formula & space group & system & method & formation energy [eV] \\
\hline
Al1 Cu4 Zn5 & No. 12 & neutral missing Al atom (VAl), Al-rich & ML-r2SCAN & 1.10 \\